Estimates from a network trained on simulations for real and hypothetical materials (not first-principles results)

La12Zr5Co4Ge4Ir3 (C2/m) / ML-r2SCAN meta-GGA / estimated band gap E_g: 0.00 eV